Estimates, from a fitted model

For each compound: ML-estimated forbidden gap [eV]; ML-estimated formation enthalpy [eV/atom]; ML-estimated Debye temperature θ_D [K]; ML-estimated dielectric constant; ML-estimated mean atomic volume [Å³ per atom]
La2BClO4 = 5.53, -3.42, 354, 12.2, 15.70
Ti0.36Si0.64N = 1.83, -1.28, 759, 13.0, 10.68
SrLaAgTe2S (Cmcm) = 1.85, -1.60, 205, 15.2, 28.9
K0.6Rb2.4HgH5 = 3.86, -0.23, 178, 8.6, 21.4
ZnGeS3 = 3.00, -0.68, 271, 9.6, 21.4
InGaBeSe4 = 2.52, -0.77, 256, 9.9, 23.8
GaAs0.88Bi0.12 = 0.71, -0.36, 305, 15.1, 23.5
Ho4Ge2Se3O7 = 2.59, -2.78, 336, 15.4, 15.49
Ta0.98Sb0.02O2 = 0.31, -2.86, 451, 25.9, 11.77
Bi2.87La1.13Ti3O12 = 3.57, -2.65, 383, 187, 12.79
Sr2YbTaS0.3O5.7 = 3.67, -3.46, 396, 26.8, 14.21
Ru2CeBa3Se9 = 0.53, -1.39, 189, 19.0, 26.5
Hf0.98Sn0.02S3 = 2.10, -1.50, 256, 10.1, 20.4
KCu0.75Tl0.25SnSe3 = 1.30, -0.69, 168, 12.0, 28.7
FeSbSe = 0.26, -0.28, 407, 33.1, 18.14
Al0.098In0.53Ga0.37B0.002As = 0.94, -0.35, 279, 13.9, 25.2
K2Sn(AsSe3)2 = 1.50, -0.61, 167, 16.4, 28.8
CsPbBr1.4F1.6 = 3.32, -2.06, 139, 19.2, 29.5
Sr2TeO = 3.19, -2.50, 210, 11.9, 26.7
RuMo2TiO10 = 1.59, -2.05, 362, 12.2, 14.58
Ag2CdGeSe4 = 1.42, -0.35, 179, 10.5, 25.8
Tl4SnSb9AsS19 = 1.65, -0.33, 171, 46.4, 25.6
AgBaScSe3 = 1.75, -1.64, 227, 17.2, 25.0
Li0.3Na2.7BiO4 (P2/c) = 2.60, -1.58, 354, 10.9, 12.86
Cd6Cs5Cl17 = 5.07, -1.78, 198, 9.9, 28.7
Li1.8Rb0.2SnO3 (C2/m) = 4.63, -2.13, 493, 11.8, 10.63
Y3Ag3Ge7Se20 = 1.74, -0.73, 204, 13.1, 25.0
Ba(RbO)2 = 3.29, -1.87, 200, 16.4, 24.4
MnCu2Ge2Se6 = 1.51, -0.42, 214, 12.0, 23.1
Si0.83Ge0.17 (I-4) = 1.03, -0.05, 544, 12.1, 20.4
TaAg2.97Li0.03S4 = 2.63, -0.54, 158, 5.6, 25.0
Nd2Co2Te2O3 = 1.28, -2.01, 245, 19.3, 17.91